Properties predicted by machine learning for possibly hypothetical materials (not first-principles results)

compound  symmetry  method  volume per atom [Å^3/atom]
Ti₃Ga₂C₂  R3̄m  ML-r2SCAN  13.3
ThO2  Fm-3m  ML-r2SCAN  14.6